At the ML-r2SCAN level, tetragonal InNi$_2$Zr$_2$As (No. 122) shows a total infrared intensity of 1965 km/mol.

According to ML-r2SCAN, rhombohedral sodium acid fluoride (No. 166) has a strongest IR peak position of 1629 cm-1.